# Properties predicted by machine learning for possibly hypothetical materials (not first-principles results)

Formula; Symmetry; Functional; ΔE_f [eV per atom]
La11SiTe2S6; Fddd; ML-HSE06; -1.88